Estimates, from a fitted model

Table. ML-estimated enthalpy of formation [eV atom⁻¹].
ScS0.88O0.12I = -1.94
ErAlO3 = -3.77
FCu = -1.20
Cu1.92O0.78As0.03N0.27 = -0.32
TbLaO3 = -3.81
Na6YbFeSb2S11 = -1.05
TeMo = -0.26
K0.06Ag0.94CuF3 = -1.62
K2HfO3 = -2.83
VBiRh2 (space group Fm-3m) = -0.27
Hf0.02Ir0.98Se2 = -0.41
B2Ba2.7N4Sr0.3 = -1.18
KBaBe2B2O6F = -3.03
Na2Ir0.6Ru0.4O3 = -1.49
PtAs = -0.43
La3Ge2Cl17 = -1.95
LuSI = -1.99
Ti5As3 = -0.97
V2S5 = -0.83
MgH6O4 = -1.46
TbH2Cl = -1.30
CrCl = -0.89
GePd3 = -0.49
GdIO = -2.96
TiCl = -1.34
Zr3Pt (space group Cmcm) = -0.68
CsNbO2F2 = -3.05
ScBr3 = -1.99
K3AuBr6 = -1.26
KAlBr4 = -1.67
Ge3Bi2Se6 = -0.37
KCeCl4 = -2.60